Estimated by a model fitted to DFT

Task: estimate the ML-r2SCAN+rVV10 result for cubic PdSb2 (111) on a tetragonal CdAs2 (100) substrate (remark: this method failed a lab check: work of separation).
Answer: work of separation 1.7 J m⁻²